Properties predicted by machine learning for known or invented materials

When SrTiO3/Y0.5Bi0.5GaO3 on PbTiO3(001) is calculated with an ML model of a dielectric-dependent hybrid+SOC (remark: this method failed a lab check), the conduction band offset E_c(Y0.5Bi0.5GaO3) − E_c(SrTiO3) is 1.5 eV.